All values below are estimates from a machine-learned model of what the named method would give, not calculations or measurements. Some random noise has been added.

In the surrogate DFT-HSE06 description of the Au–Ni complex (AuGe–NiGe) in zinc-blende Si₀.₅Ge₀.₅ (F4̄3m, modeled as an ordered alloy), the binding energy (positive if they attract) (between neutral defects) is about 0.46 eV.
Note on Pd_Si-B_Si in zinc-blende Si0.5Ge0.5 (an ordered alloy): pairing energy (neutral pair from neutral constituents, isolated defects minus complex) with surrogate DFT-HSE06 is about -0.2 eV.
Surrogate DFT-HSE06 trapping energy (energy released when the neutral cluster binds one more neutral interstitial) for interstitial Au added to the Mg3V complex in elemental silicon (Si): 3.85 eV.
The surrogate DFT-HSE06 functional places the binding energy (positive if they attract) (between neutral defects) for the tellurium-carbon pair (Te(Si)–C(Si)) in diamond cubic Si at about 0.8 eV.
The pairing energy for neutral pair from neutral constituents (> 0 is attractive) for a pair made of a substitutional Zr dopant and a substitutional Sb dopant in diamond-cubic germanium (Fd-3m), according to surrogate DFT-HSE06, is about 1.4 eV.
The surrogate DFT-HSE06 data give the total complex binding energy (summed formation energies of the neutral constituents minus that of the neutral cluster) for the dopant-decorated vacancy S2PV in diamond cubic Si (Fd-3m) as 7.3 eV.
Surrogate DFT-HSE06 puts the complex binding energy (positive = bound) for neutral pair from neutral constituents for Li in an interstitial position adjacent to H in an interstitial position in Ge at about 0.81 eV.
When Sb on Ge's site next to interstitial C in diamond-cubic Ge (Fd-3m) is treated with surrogate DFT-HSE06, the binding energy (positive if they attract) (between neutral defects) is 0.6 eV.
If surrogate DFT-HSE06 is used for interstitial Pt next to interstitial Zn in zinc-blende SiGe (F-43m, an ordered alloy), the resulting association energy (neutral defects, positive = bound) is 1.12 eV.
The short answer is that the surrogate DFT-HSE06 incremental binding energy (separate cluster and interstitial minus the combined complex, all neutral) for an extra Fe atom between lattice sites attached to a vacancy whose nearest neighbours include three B in silicon-I is about 2.98 eV.
Method: surrogate DFT-HSE06; property: total association energy (energy released when the vacancy and all dopants come together, all species neutral); structure: a dopant-vacancy complex of composition P3BV in diamond-cubic germanium; value: 4.4 eV.
Method: surrogate DFT-HSE06; property: association energy for neutral defects (energy released on pairing); structure: niobium at an interstitial site next to ruthenium at an interstitial site (Nb<sub>i</sub>–Ru<sub>i</sub>) in zinc-blende Si<sub>0.5</sub>Ge<sub>0.5</sub> (atomically ordered alloy); value: 1.17 eV.
